{"compound": "MnS2Si", "space_group": "No. 194", "method": "ML-r2SCAN meta-GGA", "Debye temperature [K]": 377}
{"compound": "Bi2O2(BO3)", "space_group": "No. 36", "method": "ML-r2SCAN meta-GGA", "Debye temperature [K]": 335}
{"compound": "GdAg(WO4)2", "space_group": "No. 164", "method": "ML-r2SCAN meta-GGA", "Debye temperature [K]": 204}
{"compound": "LaCoRu", "space_group": "Imma", "method": "ML-r2SCAN meta-GGA", "Debye temperature [K]": 223}
{"compound": "RbBaNbS4", "space_group": "No. 62", "method": "ML-r²SCAN+rVV10", "Debye temperature [K]": 191}
{"compound": "NaSr3WO6", "space_group": "No. 167", "method": "ML-r2SCAN meta-GGA", "Debye temperature [K]": 418}
{"compound": "ScTi4Fe5", "space_group": "No. 123", "method": "ML-r2SCAN meta-GGA", "Debye temperature [K]": 559}
{"compound": "Hf5Zr6BiP4", "space_group": "No. 194", "method": "ML-r2SCAN meta-GGA", "Debye temperature [K]": 333}
{"compound": "CuPt2(AsO4)2", "space_group": "No. 2", "method": "ML-r²SCAN+U", "Debye temperature [K]": 289}
{"compound": "Ca3Ge2In3", "space_group": "No. 71", "method": "ML-r2SCAN meta-GGA", "Debye temperature [K]": 258}
{"compound": "La2Pd4AlSn", "space_group": "P-3m1", "method": "ML-r2SCAN meta-GGA", "Debye temperature [K]": 235}
{"compound": "Sr2In3N2", "space_group": "C2/m", "method": "ML-r2SCAN meta-GGA", "Debye temperature [K]": 282}
{"compound": "NbCr2B4", "space_group": "No. 71", "method": "ML-r2SCAN meta-GGA", "Debye temperature [K]": 916}
{"compound": "TmMnB4", "space_group": "No. 55", "method": "ML-r2SCAN meta-GGA", "Debye temperature [K]": 785}
{"compound": "CaMg2AgGe", "space_group": "No. 107", "method": "ML-r2SCAN meta-GGA", "Debye temperature [K]": 311}
{"compound": "Ba5PSe4", "space_group": "No. 139", "method": "ML-r²SCAN+rVV10", "Debye temperature [K]": 212}
{"compound": "Ba2RhIrMg6", "space_group": "No. 166", "method": "ML-r2SCAN meta-GGA", "Debye temperature [K]": 216}
{"compound": "Ta5Ga6Pt", "space_group": "No. 71", "method": "ML-r2SCAN meta-GGA", "Debye temperature [K]": 316}
{"compound": "Sc12MgAl3", "space_group": "No. 123", "method": "ML-r2SCAN meta-GGA", "Debye temperature [K]": 432}
{"compound": "Ti2MnNiIr2In2", "space_group": "No. 194", "method": "ML-r2SCAN meta-GGA", "Debye temperature [K]": 294}
{"compound": "Co3MnSe4", "space_group": "No. 111", "method": "ML-r²SCAN+rVV10", "Debye temperature [K]": 235}
{"compound": "Ca2Cu2Be3", "space_group": "Cmcm", "method": "ML-r2SCAN meta-GGA", "Debye temperature [K]": 381}
{"compound": "Co6Cd2C", "space_group": "P4/mmm", "method": "ML-r2SCAN meta-GGA", "Debye temperature [K]": 397}
{"compound": "Cu2V2Se7", "space_group": "No. 12", "method": "ML-r2SCAN meta-GGA", "Debye temperature [K]": 193}
{"compound": "Y5InS4", "space_group": "No. 87", "method": "ML-r²SCAN+rVV10", "Debye temperature [K]": 373}
{"compound": "YZr11N16", "space_group": "No. 6", "method": "ML-r2SCAN meta-GGA", "Debye temperature [K]": 568}
{"compound": "Mn2FeInN", "space_group": "No. 123", "method": "ML-r2SCAN meta-GGA", "Debye temperature [K]": 431}
{"compound": "AgCsF5", "space_group": "No. 57", "method": "ML-r2SCAN meta-GGA", "Debye temperature [K]": 190}
{"compound": "TaMnCr4", "space_group": "Pmmm", "method": "ML-r2SCAN meta-GGA", "Debye temperature [K]": 455}
{"compound": "K2LiIrH6", "space_group": "No. 167", "method": "ML-r2SCAN meta-GGA", "Debye temperature [K]": 272}
{"compound": "Rh5PdP", "space_group": "No. 123", "method": "ML-r2SCAN meta-GGA", "Debye temperature [K]": 396}
{"compound": "MgLaSbS", "space_group": "No. 160", "method": "ML-r²SCAN+rVV10", "Debye temperature [K]": 265}